| compound | space group | theory | index of refraction |
|---|---|---|---|
| FePdPt2O6 | Cmmm, No. 65 | ML-HSE06 | 2.72 |
| LiFe2Se3 | Cmcm, No. 63 | ML-r²SCAN+rVV10 and HSE06 | 2.63 |
| RbAl2ReSn2S2 | P-1, No. 2 | ML-r²SCAN, of the electrons alone, at long wavelengths | 3.15 |
| Mg2InVN4 | I-42m, No. 121 | ML-r²SCAN and r²SCAN+rVV10 | 2.47 |
| Zn3Ga2Se6 | P1, No. 1 | ML-HSE06 | 2.51 |
| AgAlTiSe4 | I-4, No. 82 | ML-r²SCANh, of the electrons alone, at long wavelengths | 2.60 |
| Ba2GeF6 | P-1, No. 2 | ML-HSE06 | 1.579 |
| Ag2CdSiSe2S2 | Fmm2 | ML-HSE06 | 2.45 |